Output of a DFT surrogate for known or invented materials (not calculations).

According to ML-r2SCAN+rVV10, Fm-3m CaTe(100) on P21/c LaTaO4(100) (remark: this method failed a lab check) has a work of separation (WoS) of 0.7 J/m^2.

According to ML-r2SCAN+rVV10 with HSE06 band edges, La(001) on LaAlO3(10−10) has a barrier height Φ_Bn of 1.0 eV.

According to ML-r2SCAN+rVV10, Th2CdSi2 (space group P4/mbm) has a modulus of rigidity (G) of 54 GPa.

At the ML-r2SCAN with HSE06's shift level, amorphous (Al2O3)0.55(Nb2O5)0.45 (remark: a learned potential made the glass; this method failed a lab check) shows an estimated Tauc-plot optical bandgap of 4.4 eV.

At the ML-r²SCAN level, V4HfAu5 (space group P4/mmm, tetragonal) shows a ħω_p of 3.5 eV.

At the ML-r2SCAN+rVV10 with HSE06 band edges level, C2/c NdB3O6(10-1) on I-42d CuInTe2(001) (remark: 4f levels left out) shows a barrier height for holes going from NdB3O6 to CuInTe2 of -2.6 eV.

According to ML-r²SCAN, Nb4CoGe (space group P4/mcc) has a compression modulus of 198 GPa.

According to ML-r2SCAN+rVV10, amorphous Al0.97Sr0.03O0.124N0.907 (remark: a learned potential made the glass) has a material density of 3.1 g/cc.